# Output of a DFT surrogate for known or invented materials (not calculations)

Bi$_2$SnSc$_6$Te$_3$ in No. 12 by ML-r2SCAN+rVV10 → predicted energy band gap 0.00 eV